Estimates for ideal, clean interfaces

{"formula": "α-Ti₃SiC₂(0001) on rhombohedral RbLaSe₂(10-14)", "xc": "ML-r²SCAN+rVV10", "remark": "this method failed a lab check: work of separation", "work of interfacial separation [J/m2]": 1.43}
{"formula": "Ca(111) on Zr-ended SrZrO3(010) (orthorhombic perovskite structure)", "xc": "ML-r²SCAN+rVV10", "remark": "this method failed a lab check: a work of adhesion's change between two substrates", "work of separation (WoS) [J/m2]": 1.2}
{"formula": "hexagonal Hf(10-10) on hexagonal Ti₂AlC(0001)", "xc": "ML-r²SCAN+rVV10", "work of interfacial separation [J/m2]": 3.89}
{"formula": "F-43m InSb(100) on I-42d AgAlTe2(101)", "xc": "ML-r²SCAN+rVV10", "work of interfacial separation [J/m2]": 0.56}
{"formula": "hexagonal Sc₅Si₃(10-10) on cubic RbAu(110)", "xc": "ML-r²SCAN+rVV10", "remark": "this method failed a lab check: work of separation", "work of interfacial separation [J/m2]": 1.47}
{"formula": "I4/mcm Mo2B(001) on I41/amd TiO2(112)", "xc": "ML-r²SCAN+rVV10", "remark": "this method failed a lab check: work of separation", "work of interfacial separation [J/m2]": 2.37}
{"formula": "MoSi2-type TaNi₂(001) on tetragonal GeO₂(101)", "xc": "ML-r²SCAN+rVV10", "remark": "this method failed a lab check: work of separation", "work of interfacial separation [J/m2]": 2.6}
{"formula": "P63/mcm Zr5Ge3(0001) on I4/mmm Pt2Si(101)", "xc": "ML-r²SCAN+rVV10", "work of interfacial separation [J/m2]": 3.41}
{"formula": "α-V₂C(010) on rhombohedral MgAl₂Se₄(0001)", "xc": "ML-r²SCAN+rVV10", "remark": "this method failed a lab check: work of separation", "work of interfacial separation [J/m2]": 1.03}
{"formula": "cubic TiW(111) [bcc (111)] on trigonal BeF₂(10-11)", "xc": "ML-r²SCAN+rVV10", "remark": "this method failed a lab check: work of separation", "work of interfacial separation [J/m2]": 1.28}
{"formula": "α-Ti₃SiC₂(0001) on tetragonal La₂O₂Te(103)", "xc": "ML-r²SCAN+rVV10", "remark": "this method failed a lab check: work of separation", "work of interfacial separation [J/m2]": 2.02}
{"formula": "tetragonal FePt(101) on zircon-type CaCrO₄(100)", "xc": "ML-r²SCAN+rVV10", "remark": "this method failed a lab check: work of separation", "work of interfacial separation [J/m2]": 0.88}
{"formula": "P6222 TaGe2(10-11) on P6/mmm LaGa2(0001)", "xc": "ML-r²SCAN+rVV10", "work of interfacial separation [J/m2]": 2.79}
{"formula": "tetragonal Mo₃B₂(110) on tetragonal TaMoN(001)", "xc": "ML-r²SCAN+rVV10", "work of interfacial separation [J/m2]": 3.17}
{"formula": "tetragonal TmOI(001) on rhombohedral CdCN₂(11-20)", "xc": "ML-r²SCAN+rVV10", "work of interfacial separation [J/m2]": 0.29}
{"formula": "P42/mnm TiO2(100) on R-3m RbTmO2(0001)", "xc": "ML-r²SCAN+rVV10", "work of interfacial separation [J/m2]": 0.43}
{"formula": "R-3m Pt2Te3(0001) on P4/mcc NbTe4(100)", "xc": "ML-r²SCAN+rVV10", "work of interfacial separation [J/m2]": 0.33}
{"formula": "C15 HfMo₂(111) on cubic VH₂(111)", "xc": "ML-r²SCAN+rVV10", "work of interfacial separation [J/m2]": 4.38}
{"formula": "tetragonal LaOF(001) on rhombohedral BaSiF₆(11-20)", "xc": "ML-r²SCAN+rVV10", "work of interfacial separation [J/m2]": 0.96}
{"formula": "Pnma Cd2GeAs4(100) on P-3m1 Ge2Sb2Te5(0001)", "xc": "ML-r²SCAN+rVV10", "work of interfacial separation [J/m2]": 0.39}
{"formula": "cubic LaSb(100) on tetragonal Ba₃In₂O₆(001)", "xc": "ML-r²SCAN+rVV10", "remark": "this method failed a lab check: work of separation", "work of interfacial separation [J/m2]": 0.85}
{"formula": "β-Ta₂N(10-10) on tetragonal MoO₂(100)", "xc": "ML-r²SCAN+rVV10", "work of interfacial separation [J/m2]": 3.39}
{"formula": "tetragonal TiAl₃(112) on hexagonal C(0001)", "xc": "ML-r²SCAN+rVV10", "work of interfacial separation [J/m2]": 0.33}
{"formula": "half-Heusler TmNiSb(100) on cubic CaTe(100)", "xc": "ML-r²SCAN+rVV10", "work of interfacial separation [J/m2]": 1.45}